We used a machine-learned model to estimate what the named method would give for every value below; these are not calculations or measurements. Some random noise has been added.

ML-r2SCAN segregation energy (energy change on moving the dopant from inside the semiconductor to its most stable interface site) for Mo at an interstitial site at the buried interface of amorphous Y0.6B0.4O1.5-covered Si(001) (remark: an idealized interface; a learned potential made the glass): 0.2 eV.
With ML-r2SCAN, the interfacial segregation energy for amorphous Zr0.8Sc0.2O1.9 on Ge(001) with the B_Ge substitutional defect at the interface (remark: an idealized interface; a learned potential made the glass) is -1.41 eV.
Within ML-r2SCAN+rVV10, the separation energy per unit area (after relaxation, impurity kept on the side that minimizes the energy) for wurtzite-type AlN(11-20) coated with Re(0001), with 0.62 ML of C at the boundary (remark: this method failed its lab check) comes to 2.4 J/m2.
With exchange and correlation described by ML-HSE06, the binding energy (cost of moving the two defects far apart, all species neutral) for the Sc-on-Ga substitution and interstitial W in adjacent positions in the In0.5Ga0.5As, with In and Ga in alternate (001) planes (the real alloy is mostly random) lattice is 1.2 eV.
For the relaxed film-substrate work of separation for the Sb(0001)/ruthenium diboride-type RuB2(110) stack with 2.3 atoms of F per square nanometre between the layers (remark: not checked against measurements), the ML-r2SCAN value is 0.5 J/m2.
The ML-HSE06 functional places the total association energy (energy released when the vacancy and all dopants come together, all species neutral) for a vacancy whose nearest neighbours include one Bi and two Si in Ge (Fd-3m) at 2.0 eV.
ML-r2SCAN dopant segregation energy (best interface site relative to the semiconductor interior, negative if the interface is preferred) for an interface between PtIn2 and Si(001) containing Se on the Si sublattice (remark: an idealized interface): -2.05 eV.
The ML-HSE06 result for the interstitial trapping energy of one C atom in an interstitial position attached to a vacancy with two Se on neighbouring lattice sites in germanium (remark: all defects neutral) is about 2.1 eV.
Applied to the Hf interstitial bound to the Se4V complex in Si, ML-HSE06 gives the interstitial trapping energy (energy before capture minus energy after, neutral charge states throughout) as 1.4 eV.
ML-HSE06 | Ge occupying one Zn site directly beside an extra W atom between lattice sites in zinc-blende ZnS | pair stabilization energy (energy saved by combining two neutral defects into a neutral complex) | about 2.3 eV
Entry for Sr at a site normally held by Mg as a nearest neighbour of Li at an interstitial site in rock-salt MgO: ML-HSE06 binding energy (cost of moving the two defects far apart, all species neutral) = 1.0 eV.
Modelling one S atom adsorbed on the sheet directly beside one Pt atom adsorbed on the sheet in monolayer WSe2 with ML-HSE06, one finds that the binding energy (cost of moving the two defects far apart, all species neutral) is about 2.3 eV.
The ML-HSE06 pair binding strength (energy by which the neutral pair lies below its separate neutral constituents) for the 1NN complex of Cr on the B sublattice with O occupying one N site in cubic BN is 0.8 eV.
Property: pair stabilization energy (energy saved by combining two neutral defects into a neutral complex); system: a single Cl adatom with Si at a site normally held by Se as its nearest neighbour in monolayer MoSe2; ML-HSE06 value: about 2.90 eV.
Result for the Sr(001)/TiC(001) (rock salt structure) boundary decorated with 7.1 N atoms per square nanometre (remark: not checked against measurements), ML-r2SCAN level, interfacial work of separation: about 1.4 J/m2.
